Estimates only: a machine-learned model predicted what each named method would give, and no value below is a calculation or measurement. Some random noise has been added.

For the binding energy of S at a site normally held by As adjacent to the Na interstitial in AlAs (F-43m) (remark: all defects neutral), ML-estimated HSE06 yields about 0.46 eV.
Note that the ML-estimated HSE06 pair stabilization energy (energy saved by combining two neutral defects into a neutral complex) for the first-neighbour pair formed by substitutional Sr on the Si site and Ag substituting for Ge in SiGe is 2.14 eV.
Note on a vacant site bordered by two Ga in substitutional positions in Si with a single Na interstitial attached (remark: all defects neutral): interstitial trapping energy with ML-estimated HSE06 is about 2.5 eV.
Evaluating the binding energy (cost of moving the two defects far apart, all species neutral) for Te at a site normally held by C directly beside a single Cl atom replacing C in 4H-SiC with ML-estimated HSE06 gives -0.3 eV.
At the ML-estimated HSE06 level, the binding energy for Se substituting for Ge and a single F atom replacing Ge side by side in SiGe, ordered as zinc blende (the real alloy is random) (remark: all defects neutral) is 1.6 eV.
Method: ML-estimated HSE06; property: pairing energy (isolated neutral defects minus neutral pair, positive if bound); structure: Hf at an interstitial site directly beside an extra Cu atom between lattice sites in hexagonal La2O3; value: about 0.3 eV.
Our ML-estimated HSE06 estimate of the pairing energy (isolated neutral defects minus neutral pair, positive if bound) for Ge with interstitial W sitting right next to one W atom in an interstitial position is about 2.0 eV.
For the RhGe (MnP type)/Si(001) heterointerface hosting the Se_Si substitutional defect (remark: an idealized interface), ML-estimated r2SCAN gives the dopant segregation energy (best interface site relative to the semiconductor interior, negative if the interface is preferred) as -2.1 eV.
Note that the ML-estimated HSE06 pair binding energy (neutral charge states, negative if unbound) for an extra Ru atom between lattice sites paired with Pt at an interstitial site at nearest-neighbour distance in cubic BN is 2.40 eV.
Based on ML-estimated HSE06, the defect-pair binding energy for Nb on the Si sublattice paired with the Fe-on-Ge substitution at nearest-neighbour distance in SiGe (remark: all defects neutral) is estimated at about 2.6 eV.
